Estimates only: a machine-learned model predicted what each named method would give, and no value below is a calculation or measurement. Some random noise has been added.

Going by ML-predicted HSE06, the binding energy of the added interstitial for the complex formed when the Ti interstitial joins the dopant-decorated vacancy Sn2V in germanium (remark: all defects neutral) should be 2.1 eV.
In ML-predicted r2SCAN+rVV10, the relaxed separation energy per unit area associated with Ir(111)/fluorite-type SrF2(110) with 0.53 ML of B between film and substrate (remark: this method failed a lab check: a work of adhesion's change between two substrates) is about 1.6 J/m2.
For a film of In(101) on orthorhombic perovskite-type YAlO3(100) with Si at a dose of 7.9e14 cm^-2 at the interface (remark: this method failed a lab check: a work of adhesion's change between two substrates), the relaxed work of adhesion at the ML-predicted r2SCAN+rVV10 level of theory is 1.0 J/m².
Checked the ML-predicted r2SCAN segregation energy (best interface site versus semiconductor bulk, negative values favour pile-up) for Mn at an interstitial site in the interfacial region of NbSi2/SiGe(001) (remark: an idealized interface) and got -4.0 eV.
When a complex of the Sb_O substitutional defect and S on the O sublattice at nearest-neighbour separation in ZrSiO4 (I41/amd) is treated with ML-predicted HSE06, the binding energy (neutral pair relative to its separate neutral parts, positive if bound) is 0.9 eV.
Modelling the nearest-neighbour pair of Pt substituting for Si and one Sc atom in place of a host Ge atom in SiGe, ordered as zinc blende (the real alloy is random) with ML-predicted HSE06, one finds that the pair binding strength (energy by which the neutral pair lies below its separate neutral constituents) is 1.86 eV.
We consider the Au-on-B substitution with a single Ni interstitial as its nearest neighbour in BAs (F-43m), for which the ML-predicted HSE06 pair binding energy (neutral charge states, negative if unbound) is 2.0 eV.
For one F atom in an interstitial position at the plane of contact between NiSi and Ge(110) (remark: an idealized interface), we find the ML-predicted r2SCAN segregation energy per dopant atom to be about -0.91 eV.
Within the ML-predicted r2SCAN approximation, the segregation energy per dopant atom for the Bi-on-Si substitution at an interface site in the amorphous Al2Ti2O7/Si(001) stack (remark: an idealized interface; a learned potential made the glass) takes the value about -0.66 eV.
Method: ML-predicted HSE06; property: binding energy of the added interstitial; structure: a monovacancy with two Sb substituted in its first shell in Ge with a single Ti interstitial attached (remark: all defects neutral); value: about 2.2 eV.
If ML-predicted r2SCAN+rVV10 is used for an interface holding 13.9 atoms of B per square nanometre between Ag(111) and Mn5Si3-type Ti5Si3(10-10) (remark: this method has passed no lab check, and failed one on pairs that react), the resulting impurity-modified work of separation is 2.00 J/m2.
For Sn(100) on niobium monoxide-type NbO(110) with Si at an areal density of 9.3 nm^-2 between them (remark: not checked against measurements), the relaxed work of separation (impurity left on the energetically preferred surface) at the ML-predicted r2SCAN level of theory is 1.06 J/m².
System: one Ti atom in place of a host Zn atom adjacent to one Pd atom in an interstitial position in zinc-blende ZnSe; functional: ML-predicted HSE06; pair binding strength (energy by which the neutral pair lies below its separate neutral constituents): 1.9 eV.
The value we adopt for the ML-predicted HSE06 neutral binding energy (referenced to the two isolated neutral defects, positive if pairing is favoured) of C substituting for O as a nearest neighbour of one Au atom in place of a host Al atom in α-Al2O3 is 2.2 eV.
